Predictions of a model fitted to DFT

When Al2Se2S (space group I4_1md) is calculated with ML-r2SCAN+rVV10, the average speed of sound is 2.70 km s⁻¹.
When TeO2(SeO3) (space group P2_1/m) is calculated with ML-r2SCAN shifted to the HSE06 gap + spin-orbit coupling, the optical absorption coefficient for vertical transitions at a wavelength of 589 nm is 0.0 per μm.
We ran ML-r2SCAN+rVV10 shifted to the HSE06 gap on C9H14N4NiS4 (space group P-1) and found that its Δn at 589 nm is 0.69.
We ran ML-r2SCAN on Y2ScTa3Al4 (space group P4/mbm) and found that its elastic modulus c33 is 167 GPa.
When Cu2Sb2Ge3Se8 (space group R-3) is calculated with ML-r2SCAN shifted to the HSE06 gap, the optical absorption coefficient for vertical transitions at a wavelength of 589 nm is 23.0 per μm.
When Mn3InFe3O12 (space group Cc) is calculated with ML-r2SCAN+U+rVV10 and r2SCAN+U, the total infrared intensity is 19356 km/mol.
We ran ML-r2SCAN+rVV10 shifted to the HSE06 gap on C9H9F3N4O4 (space group P-1) and found that its n (E ∥ c, λ = 589 nm) is 1.71.
We ran ML-r2SCAN+rVV10 on cubic CoAl(110)/tetragonal CuMnAs(100) and found that its work function difference (CoAl minus CuMnAs) is 0.71 eV.